{"formula": "YCuO3", "sg": "Ama2", "xc": "ML-HSE06", "birefringence δ": 0.58}
{"formula": "ScInN2", "sg": "R-3m", "xc": "ML-r2SCAN", "birefringence δ": 0.16}